| Formula | Method | ρ_mass [g/cc] |
|---|---|---|
| a-Si–Al–Sr–O–N (25.1 at.% Si, 7.4 at.% Al, 4.4 at.% Sr, 58.1 at.% O and 5 at.% N) | an ML model of a learned potential | 2.68 |
| a-Mg–Si–Al–O (18.2 at.% Mg, 15.8 at.% Si, 6.5 at.% Al and 59.5 at.% O) | an ML model of a learned potential | 2.67 |
| a-Al–Y–O (26.8 at.% Al, 13.2 at.% Y and 60 at.% O) | an ML model of a learned potential | 3.79 |
| amorphous Si53Y32La15 oxynitride with 36% N | an ML model of a learned potential | 4.29 |
| a-Ta–Si–O (16.2 at.% Ta, 14.4 at.% Si and 69.4 at.% O) | an ML model of a learned potential | 4.64 |
| amorphous Sb77Ta23 oxynitride with 24% N | an ML model of a learned potential | 5.68 |
| a-GeSiSeS (atomic ratio Ge:Si:Se:S = 26:22:41:11) | an ML model of a learned potential | 3.54 |
| a-GeSiSe (atomic ratio Ge:Si:Se = 23:11:66) | an ML model of a learned potential | 3.66 |
| amorphous As29Se6S65 | an ML model of a learned potential | 2.83 |
| a-SbSe (atomic ratio Sb:Se = 64:36) | an ML model of a learned potential | 5.75 |
| amorphous Si75Ti25 oxynitride with 23% N | an ML model of a learned potential | 2.74 |
| a-GeAsTeSe (atomic ratio Ge:As:Te:Se = 5:36:24:35) | an ML model of a learned potential | 4.65 |